Within ML-vdW-DF-cx, the (0 0 1) facet of monoclinic PaS3 (P2_1/m) is found to have an ionisation energy of 5.91 eV.
Within ML-r2SCAN+rVV10, the (10-17) facet of rhombohedral PbInSeI (R3m) is found to have an ionisation energy of 4.62 eV.
Within ML-r2SCAN+rVV10, the (1 1 0) facet of cubic lithium iodide (F-43m) is found to have an ionisation energy of 6.88 eV.
Within ML-r²SCAN, the (10-1) surface of La2Te4O11 (C2/c) is found to have an ionisation energy of 6.06 eV.
The (001) surface of Ag2MgSnS4 (I-42m) was studied in ML-r2SCAN+rVV10, where its ionisation energy equals 5.54 eV.
Within ML-r²SCAN, the (0 1 1) facet of orthorhombic BaYFeO4 (Cccm) is found to have an ionisation energy of 4.00 eV.
The (0 0 1) facet of monoclinic Ca2Sn2Sb3P (C2) was studied in ML-r2SCAN+rVV10, where its ionisation energy equals 4.38 eV.
The (11-20) facet of trigonal YIn5N6 (P3m1) was studied in ML-r²SCAN, where its ionisation energy equals 4.89 eV.
Within ML-r2SCAN+rVV10, the (1 1 0) facet of cubic RuSi64 (P-43m) is found to have an ionisation energy of 5.09 eV.
The (1 1 2) facet of tetragonal Er7In11GeO29 (I4_1/amd) was studied in ML-r²SCAN (remark: 4f levels left out), where its ionisation energy equals 5.85 eV.
The (1 0 1) facet of tetragonal Ag4CuI5 (I-4) was studied in ML-r2SCAN+rVV10, where its ionisation energy equals 5.61 eV.
The (1 0 0) facet of cubic silicon(IV) sulfide (Pa-3) was studied in ML-r2SCAN+rVV10, where its ionisation energy equals 5.98 eV.
The (1 -1 0) facet of triclinic C16H21NOTi (P-1) was studied in ML-r2SCAN+rVV10, where its ionisation energy equals 4.78 eV.
Within ML-r2SCAN+rVV10, the (0001) surface of BiSbTe2 (P3m1) is found to have an ionisation energy of 5.08 eV.
Within ML-r2SCAN+U, the (0 0 1) facet of monoclinic gallium bromide (P2_1/m) is found to have an ionisation energy of 7.49 eV.
Within ML-r²SCAN, the (100) surface of Cs2LiLuO3 (P21/m) is found to have an ionisation energy of 2.34 eV.
The (0 0 1) facet of monoclinic Be9BO9N (Cm) was studied in ML-r²SCAN, where its ionisation energy equals 6.34 eV.
The (0 0 1) facet of orthorhombic CaSi2O5 (Cmce) was studied in ML-r2SCAN+rVV10, where its ionisation energy equals 5.61 eV.
The (01-12) facet of rhombohedral rubidium hexahydroxostannate(IV) (R-3) was studied in ML-r²SCAN, where its ionisation energy equals 5.35 eV.
Within ML-r²SCAN, the (21-30) facet of hexagonal octalithium silicate (P6_3cm) is found to have an ionisation energy of 4.36 eV.
Within ML-r2SCAN+rVV10, the (1 1 0) facet of orthorhombic SnGe3Te4 (Pmn2_1) is found to have an ionisation energy of 4.62 eV.
Within ML-r2SCAN+rVV10, the (011) surface of CuIn3PN5 (C2221) is found to have an ionisation energy of 4.88 eV.
The (3 0 1) facet of orthorhombic manganese(IV) oxide (Pnma) was studied in ML-r2SCAN+U, where its ionisation energy equals 7.29 eV.